Surrogate-model predictions

With surrogate HSE06, we obtain for Ga on Al's site next to Sr on Al's site in θ-Al2O3 (remark: shallow levels aren't counted) a ε(0/-1) above the valence band maximum of 1.21 eV.
Calculations on Ba on B's site next to W on B's site in cubic BN with ML-estimated HSE06 yield a complex binding energy, Ba_B(-1) + W_B(+2) → Ba_B–W_B(+1) of 1.9 eV.
Calculations on vacancy-assisted C on Ti sites (with V_Ti) in TiSi2 (C54) with surrogate r2SCAN yield a diffusion barrier of 3.52 eV.
With ML-predicted HSE06, we obtain for a Cl atom at an interstitial site beside substitutional C on the O sublattice in wurtzite ZnO a stabilization energy of the pair in C_O(+1) + Cl_i(+1) → C_O–Cl_i(+2) of 0.89 eV.
Calculations on substitutional W on the Hf sublattice next to interstitial H in polar orthorhombic HfO2 with ML-estimated HSE06 (remark: shallow levels aren't counted) yield a ε(+1/0) referenced to the valence band edge of 3.82 eV.
With estimated HSE06, we obtain for substitutional S on the N site immediately neighbouring Ge on the Si sublattice in β-Si3N4 a charge-conserving binding energy for Ge_Si(0) + S_N(-1) → Ge_Si–S_N(-1) of 2.02 eV.
With ML-estimated HSE06, we obtain for the H_i defect paired with N at a site normally held by O at nearest-neighbour distance in rutile SnO2 in P42/mnm (remark: shallow levels aren't counted) a CBM-referenced depth of ε(+5/+1) of 2.39 eV.
With ML-HSE06, we obtain for vacancy-mediated bromine diffusion in Ga2O3 in C2/m (β-phase, on O's site, paired with a vacancy of O, charge +1) a kinetic barrier to long-range diffusion of 3.82 eV.